Estimated by a model fitted to DFT

When F on C's site next to Ni on Si's site in 4H-SiC in P63mc is calculated with ML-estimated HSE06, the binding energy (positive if they attract) (Fermi level at the conduction band's bottom) is 2.25 eV.